Surrogate-model predictions

## SrTiO<sub>3</sub> (110) (Pm-3m) covered by Nb (100) (Im-3m)
estimated r²SCAN+rVV10 results
remark: this method failed a lab check: work of separation
work of separation (WoS): 2.35 J m⁻²

## Imm2 Cu2GeTe3(010) on Cmcm SnSe(010)
estimated r²SCAN+rVV10 results
remark: this method failed a lab check: work of separation
work of separation (WoS): 0.37 J m⁻²